# Properties predicted by machine learning

compound	symmetry	system	method	remark	predicted energy gap at the surface [eV]
Ca2ZnWN4	Pmn2_1	(110) slab	ML-r2SCAN	-	2.47
RbScSe2O8	P-3m1	(0001) slab	ML-r2SCAN	-	4.28
Ag5(AsO4)Te	P4/nmm	(100) slab	ML-r2SCAN	-	0.47
Zn3(BO3)2	R-3c	(01-12) surface	ML-r2SCAN	-	3.30
BaAgP	P63/mmc	(10-11) surface	ML-r2SCAN	-	0.38
K2CuNbS4	C2/c	(100) surface	ML-r2SCAN	-	2.09
SnSiO3	C2/c	(110) slab	ML-r²SCAN+U	-	2.42
SiC2F8	C2	(001) slab	ML-r2SCAN	-	6.89
LiP19Ru3	P-62c	(10-10) surface	ML-r2SCAN	-	0.23
C5H15B10IO2	P-1	(101) slab	ML-r²SCAN+rVV10	-	3.94
Sr5Sb3I	I4/mcm	(101) surface	ML-r²SCAN+rVV10	-	0.55
NiMoO3	Pnma	(103) slab	ML-r²SCAN+U	-	0.75
Li5NBr2	Immm	(103) slab	ML-r2SCAN	-	2.24
β-Mg2V2O7	-	(1-10) slab	ML-r2SCAN	-	2.60
HoRhS3	I222	(010) slab	ML-r2SCAN	4f levels left out	0.46
CaP2	C2/c	(301) surface	ML-r2SCAN	-	0.47
BiCuRhS3	P2_12_12_1	(111) slab	ML-r2SCAN	-	0.20
BiCu3Te3	P2_12_12_1	(001) slab	ML-r2SCAN	-	0.52
MgSnO3	Pm-3m	(210) slab	ML-r2SCAN	-	1.57
GdLuO3	Pnma	(001) slab	ML-r2SCAN	-	3.25
KCuPtS3	P-31m	(0001) slab	ML-r²SCAN+rVV10	-	0.75
Mg4CdTe5	I-4	(110) slab	ML-r2SCAN	-	2.62
RbVSe3	Pbcm	(100) surface	ML-r2SCAN	-	0.55
NaCaI3	Fddd	(101) surface	ML-r²SCAN+rVV10	-	4.02